Estimated by a model fitted to DFT

Calculations on trigonal NiTe₂(0001) deposited on trigonal Ag₂BaS₂(0001) with estimated r²SCAN+rVV10 (remark: this method failed a lab check: work of separation) yield a W_sep of 0.6 J/m^2. With estimated r²SCAN+rVV10, we obtain for 3C-Ag(100) deposited on cubic SrPd₂(100) a W_sep of 2.3 J/m^2. Calculations on orthorhombic WTe₂(001) deposited on SnSe(100) [Pnma] with estimated r²SCAN+rVV10 (remark: this method failed a lab check: work of separation) yield a W_sep of 0.3 J/m^2. With estimated r²SCAN+rVV10, we obtain for hexagonal Mg(0001) deposited on AlB2-type YbSi₂(101̄1) a W_sep of 1.3 J/m^2. With estimated r²SCAN+rVV10, we obtain for cubic NaCl(100) deposited on cubic BeSe(110) a W_sep of 0.2 J/m^2. With estimated r²SCAN+rVV10, we obtain for cubic TiC(100) deposited on tetragonal BaHI(001) (remark: this method failed a lab check: work of separation) a W_sep of 0.3 J/m^2. Calculations on P4/nmm TaMoN(001) on I4/mcm CsN3(112) with estimated r²SCAN+rVV10 (remark: this method failed a lab check: work of separation) yield a W_sep of 1 J/m^2. Calculations on a film of Ru(0001) on Ta₂Si(101) (CuAl2 type) with estimated r²SCAN+rVV10 (remark: this method has passed no lab check, and failed one on pairs that react) yield a W_sep of 5.1 J/m^2. With estimated r²SCAN+rVV10, we obtain for 1T-PtTe₂(0001) deposited on rhombohedral RbHoSe₂(112̄0) (remark: this method failed a lab check: work of separation) a W_sep of 0.4 J/m^2. Calculations on orthorhombic Mo₂C(010) deposited on cubic RhSi(110) with estimated r²SCAN+rVV10 yield a W_sep of 3.8 J/m^2. With estimated r²SCAN+rVV10, we obtain for cubic IrP₃(100) deposited on tetragonal PrOCl(001) a W_sep of 0.3 J/m^2. Calculations on orthorhombic Y₄C₅(010) deposited on cubic YH₂(111) with estimated r²SCAN+rVV10 yield a W_sep of 2.4 J/m^2. With estimated r²SCAN+rVV10, we obtain for I4/mcm W5Si3(101) on P3221 SiO2(10-10) (remark: this method failed a lab check: work of separation) a W_sep of 2.9 J/m^2. With estimated r²SCAN+rVV10, we obtain for cubic LaMg₂(111) deposited on trigonal SrMg₂N₂(0001) (remark: this method failed a lab check: work of separation) a W_sep of 1.4 J/m^2. With estimated r²SCAN+rVV10, we obtain for R-3m PtTe(0001) on R-3m Sr2NI(0001) (remark: this method failed a lab check: work of separation) a W_sep of 0.2 J/m^2. With estimated r²SCAN+rVV10, we obtain for β-Li₃Sb(111) deposited on rhombohedral Bi₂Te₃(0001) a W_sep of 0.6 J/m^2. With estimated r²SCAN+rVV10, we obtain for hexagonal Zn(0001) deposited on trigonal SrSb₂O₆(101̄1) (remark: this method failed a lab check: work of separation) a W_sep of 0.9 J/m^2. With estimated r²SCAN+rVV10, we obtain for tetragonal TaRu(110) deposited on tetragonal Ba₂ZrO₄(110) (remark: this method failed a lab check: work of separation) a W_sep of 1.9 J/m^2. Calculations on cubic SrS(100) deposited on B2 TlCl(110) with estimated r²SCAN+rVV10 yield a W_sep of 0.6 J/m^2. Calculations on tetragonal MnIr(112) deposited on hexagonal La(0001) with estimated r²SCAN+rVV10 yield a W_sep of 3.4 J/m^2. With estimated r²SCAN+rVV10, we obtain for P4/mmm TaRu(101) on Pnma SrTa2O6(100) (remark: this method failed a lab check: work of separation) a W_sep of 2.1 J/m^2. Calculations on Cmcm TaB(111) on I4/mcm Ta2B(101) with estimated r²SCAN+rVV10 yield a W_sep of 7.9 J/m^2. With estimated r²SCAN+rVV10, we obtain for fcc Cu(110) deposited on cubic ErNiSb(110) (remark: this method failed a lab check: work of separation) a W_sep of 2.7 J/m^2. Calculations on body-centered cubic Li(100) deposited on orthorhombic ScSi(001) with estimated r²SCAN+rVV10 yield a W_sep of 1.5 J/m^2.